Surrogate-model predictions

Within ML-predicted r2SCAN+rVV10, V(110)/SrF2(110) (fluorite type) (remark: this method failed a lab check: a work of adhesion's change between two substrates) is found to have an ideal work of separation (W_sep) of 0.84 J m-2.

an orthorhombic W2C(010)/hexagonal PtSn(10-10) stack was studied in ML-predicted r2SCAN+rVV10, where its separation work equals 2.62 J m-2.

a monoclinic Ga4GeO8(20-1)/cubic AlSb(111)B stack was studied in ML-predicted r2SCAN+rVV10, where its separation work equals 0.92 J m-2.

Co(0001)/Na2O(110) (antifluorite type) was studied in ML-predicted r2SCAN+rVV10 (remark: this method failed a lab check: a work of adhesion's change between two substrates), where its ideal work of separation (W_sep) equals 1.22 J m-2.